Values estimated by a neural network for real and hypothetical materials.

We ran ML-r2SCAN+rVV10 on HfO$_2$-TiO$_2$-Ta$_2$O$_5$ glass (30.1 mol% TiO$_2$ and 7.5 mol% Ta$_2$O$_5$, balance HfO$_2$) (remark: a learned potential made the glass) and found that its formation energy per atom is -3.52 eV/atom.